Properties predicted by machine learning (not calculations).

1. CuInTe2(103) [I-42d] with a MoN(10-10) [P6_3mc] overlayer: ML-r²SCAN+rVV10 (remark: this method failed a lab check) interfacial work of separation 1.4 J/m^2
2. TiO2(101) [I4_1/amd] with a LaH2(111) [Fm-3m] overlayer: ML-r²SCAN+rVV10 (remark: this method failed a lab check) interfacial work of separation 1.6 J/m^2
3. YS(100) [Fm-3m] with a Co2AlSi2(11-20) [P-3m1] overlayer: ML-r²SCAN+rVV10 (remark: this method failed a lab check) interfacial work of separation 1.8 J/m^2
4. P2/c InNbO4(010) on R-3m RbDyO2(10-14), fit 2: ML-r²SCAN+rVV10 (remark: this method failed a lab check) interfacial work of separation 1.2 J/m^2
5. Ni2B(211) [I4/mcm] with an AcH2(111) [Fm-3m] overlayer: ML-r²SCAN+rVV10 (remark: this method failed a lab check) interfacial work of separation 2.6 J/m^2
6. TaON(100) [P2_1/c] with a Mg3P2O8(011) [P2_1/c] overlayer: ML-r²SCAN+rVV10 (remark: this method failed a lab check) interfacial work of separation 0.9 J/m^2
7. P63/mmc Zr(10-11) on P4/mmm FeNi(001): ML-r²SCAN+rVV10 (remark: this method failed a lab check) interfacial work of separation 4.5 J/m^2
8. BaF2(111) [Fm-3m] with a BaF2(110) [Fm-3m] overlayer, coincidence cell 2: ML-r²SCAN+rVV10 (remark: this method failed a lab check) interfacial work of separation 0.5 J/m^2